# Machine-learning estimates for real and hypothetical materials (not first-principles results)

ML-r²SCAN run on MgK2TiS4 [I222] finished: highest shear-mode piezoelectric charge coefficient = 15.8 pC/N